Predictions of a model fitted to DFT for real and hypothetical materials

Formula & Method & Remark & Formation energy E$_f$ [eV/atom] \\
\hline
non-crystalline Si$_{27.8}$Al$_{9.3}$O$_{49.7}$N$_{13.2}$ & ML-r²SCAN+rVV10 & a learned potential made the glass & -2.54 \\
amorphous aluminum-boron-carbon (80 at.% Al, 16 at.% B and 4 at.% C) & ML-r2SCAN meta-GGA & a learned potential made the glass & 0.10 \\
non-crystalline titanium-arsenic-antimony-selenium (21 at.% Ti, 13 at.% As, 40 at.% Sb and 26 at.% Se) & ML-r²SCAN+rVV10 & a learned potential made the glass & -0.33 \\
non-crystalline silicon-arsenic-tellurium (2 at.% Si, 28 at.% As and 70 at.% Te) & ML-r²SCAN+rVV10 & a learned potential made the glass & 0.12 \\
non-crystalline C:H (40 at.% H, mass density 1.716 g cm⁻³) & ML-r²SCAN+rVV10 & a learned potential made the glass & 0.16 \\
non-crystalline nickel-niobium-boron (48 at.% Ni, 11 at.% Nb and 41 at.% B) & ML-r2SCAN meta-GGA & a learned potential made the glass & -0.22 \\
amorphous Si40C39N16H5 at 2.497 g/cm³ & ML-r²SCAN+rVV10 & a learned potential made the glass & -0.02 \\
non-crystalline nickel-iron-boron-tellurium (38 at.% Ni, 35 at.% Fe, 21 at.% B and 6 at.% Te) & ML-r2SCAN meta-GGA & a learned potential made the glass & -0.02 \\